Machine-learning estimates, not calculations

When a pair made of Li at the Hf position and Li in an interstitial position in m-HfO2 is calculated with ML-predicted HSE06 (remark: shallow levels aren't counted), the transition level below conduction band (+2/+1) is 5.36 eV. We ran ML-HSE06 on C on In's site next to Na on In's site in zinc-blende InP (space group F-43m) (remark: shallow levels aren't counted) and found that its transition level below conduction band (0/-1) is 1.05 eV. We ran ML-HSE06 on a pair made of N at the Si position and Te at the C position in 4H-SiC (space group P6_3mc) (remark: shallow levels aren't counted) and found that its transition level below conduction band (0/-1) is 0.38 eV. When a pair made of Cl in an interstitial position and Co in an interstitial position in theta-Al2O3 is calculated with ML-estimated HSE06 (remark: shallow levels aren't counted), the transition level below conduction band (+1/0) is 3.1 eV.